Rough figures, taken from calculations and perturbed at random

We ran approximate HSE06 on Mg on Si's site next to a vacancy of Si in 4H-SiC in P63mc (remark: Mg_Si–v_Si(0) can rearrange into a lower defect; Mg_Si–v_Si can rearrange into a lower defect) and found that its (0/+) defect level above the top of the valence band is 0.08 eV. We ran approximate HSE06 on Ge migration by the interstitial mechanism in CaF2 in Fm-3m (fluorite-type, charge 0) and found that its migration barrier in all three dimensions is 1.04 eV. We ran approximate HSE06 on Hf on In's site next to Sn on In's site in InGaZnO4 in P2/m (an ordered alloy) and found that its pairing energy (neutral pair from neutral constituents, > 0 is attractive) is -0.23 eV. When the complex formed by a Zn-for-Ga substitution and a Mn-for-Ga substitution in wurtzite GaN is calculated with approximate HSE06, the pairing energy (neutral pair from neutral constituents, > 0 is attractive) is 1.25 eV. When the complex formed by P on the In site and a C-for-P substitution in zinc-blende InP in #216 is calculated with approximate HSE06, the pairing energy (C_P (q = -1) + P_In (q = +2) → (C_P–P_In) (q = +1), > 0 is attractive) is 0.66 eV. When the complex formed by an O vacancy and an Ag-for-Zn substitution in B4 ZnO is calculated with approximate HSE06, the pairing energy (Fermi energy at the conduction band edge, > 0 is attractive) is 1.95 eV. We ran approximate r2SCAN on diffusion of Co-site Ti via Co vacancies in cubic CoSi2 in #225 (fluorite-type) and found that its migration barrier in all three dimensions is 2.43 eV. We ran approximate r2SCAN on Br interstitial migration in tetragonal TiO2 in #136 (rutile, q = +1) and found that its migration barrier in all three dimensions is 1.21 eV. We ran approximate HSE06 on Ga migration by the interstitial mechanism in GeO2 in P3121 (α-quartz, charge +1) (remark: The lowest form's or the saddle's largest moves, in the smaller cell and then in HSE06, add up to over 0.8 Å, so HSE06's value is less sure) and found that its migration energy barrier along the [0 0 1] direction is 0.91 eV. We ran approximate HSE06 on the complex formed by an O vacancy and a Sr-for-Hf substitution in m-HfO2 (remark: the host may rearrange around Sr_Hf(0)) and found that its pairing energy (neutral pair from neutral constituents, > 0 is attractive) is 6.96 eV. We ran approximate HSE06 on In on Cd's site next to a vacancy of Te in zinc-blende CdTe in F-43m and found that its pairing energy (In_Cd (q = +1) + V_Te (q = 0) → (In_Cd–V_Te) (q = +1), > 0 is attractive) is 0.81 eV. We ran approximate HSE06 on the complex formed by an interstitial H atom and a Li-for-Zn substitution in zinc-blende ZnSe and found that its (2-/0) defect level below the bottom of the conduction band is -0.4 eV. When the complex formed by a substitutional O impurity and a substitutional Be impurity in diamond (C) is calculated with approximate HSE06, the pairing energy (neutral pair from neutral constituents, > 0 is attractive) is 6.2 eV. We ran approximate HSE06 on Ca on Al's site next to a vacancy of N in wurtzite AlN in P63mc and found that its pairing energy (Ca_Al (q = 0) + V_N (q = +1) → (Ca_Al–V_N) (q = +1), > 0 is attractive) is 2.26 eV. We ran approximate HSE06 on the complex formed by a C-for-O substitution and a C-for-O substitution in bixbyite In2O3 (remark: C_O–C_O(+6) may not be converged; the host may rearrange around C_O(+4); a level of C_O–C_O may be missing) and found that its pairing energy (C_O (q = +2) + C_O (q = +4) → (C_O–C_O) (q = +6), > 0 is attractive) is -0.57 eV. We ran approximate HSE06 on the complex formed by an interstitial H atom and a F-for-O substitution in alpha-quartz SiO2 and found that its (0/2+) defect level above the top of the valence band is 3.28 eV. We ran approximate HSE06 on O on As's site next to a vacancy of As in zinc-blende AlAs in F-43m (remark: the host may rearrange around O_As–v_As(+1); O_As–v_As can rearrange into a lower defect) and found that its pairing energy (O_As (q = +1) + V_As (q = 0) → (O_As–V_As) (q = +1), > 0 is attractive) is 0.81 eV. When the complex formed by an O vacancy and a N-for-O substitution in hafnon (HfSiO4) is calculated with approximate HSE06 (remark: the host may rearrange around N_O–v_O(+6); N_O–v_O(+6) may not be converged), the pairing energy (N_O (q = +4) + V_O (q = +2) → (N_O–V_O) (q = +6), > 0 is attractive) is -1.62 eV. When the complex formed by an interstitial H atom and a Zn-for-Ga substitution in monoclinic Ga2O3 is calculated with approximate HSE06, the pairing energy (neutral pair from neutral constituents, > 0 is attractive) is 3.84 eV. We ran approximate HSE06 on N on Se's site next to Ta on W's site in 2H-WSe2 in P63/mmc and found that its (2-/-) defect level above the top of the valence band is 0.94 eV. We ran approximate HSE06 on the complex formed by a S-for-P substitution and a N-for-P substitution in zinc-blende GaP and found that its pairing energy (neutral pair from neutral constituents, > 0 is attractive) is 0.67 eV. We ran approximate HSE06 on C on O's site next to Ge on Al's site in α-Al2O3 in R-3c (remark: C_O–Ge_Al(+3) has rearranged away from the named sites) and found that its pairing energy (C_O (q = +2) + Ge_Al (q = +1) → (C_O–Ge_Al) (q = +3), > 0 is attractive) is 0.49 eV. When the complex formed by an O vacancy and an Al-for-Sc substitution in cubic Sc2O3 in #206 is calculated with approximate HSE06, the pairing energy (Fermi energy at mid-gap, > 0 is attractive) is 0.67 eV. When the complex formed by a W-for-Hf substitution and a La-for-Hf substitution in monoclinic ZrHfO4 in #7 (alloy with ordered site occupancy) is calculated with approximate HSE06, the (+/2+) defect level above the top of the valence band is 0.24 eV.